Estimates, from a fitted model

# ML-estimated Debye temperature [K]
SBr4: 116
Nb6Co6C (Fd-3m): 415
Ag4.85Cs0.15Pb2O6: 183
PrVSe2: 244
V2RhC: 507
Pt2AlSr2: 222
SmFe2Sn2: 264
RbSeNO: 159
FeSb2Se4: 176
Ti3Ge: 375
LaMn3O12Ru4: 473
AuRb2: 94.6
Mn2.15Cu4.97Si0.03B2: 399
SrCu2SnTe2Se2: 198
IrSmSi2: 309
Co6GeW6: 385